Within ML-r2SCAN+rVV10, Tm5Te8 (C2/m) is found to have a Drude plasma frequency of 1.8 eV.

Within ML-DFT-r2SCAN, Ti2Fe2Co2InAl (P-4m2) is found to have a Drude plasma frequency of 2.5 eV.